Estimated by a model fitted to DFT

| crystal | functional | remark | ideal work of separation [J/m2] |
|---|---|---|---|
| I41/amd tungsten monoboride (112)/Fm-3m calcium sulfide (100) stack | ML-r2SCAN+rVV10 | this method failed a lab check: work of separation | 1 |
| I4/mmm OsAl2(001) on C2/m MnPS3(001) | ML-r2SCAN+rVV10 | - | 0.9 |
| Fm-3m thorium dioxide (111)/Cccm SrGa2Te4(010) stack | ML-r2SCAN+rVV10 | - | 0.5 |
| Pnma antimony trisulfide (100)/P-4m2 Si3Ge(110) [diamond structure (100)] stack | ML-r2SCAN+rVV10 | - | 1 |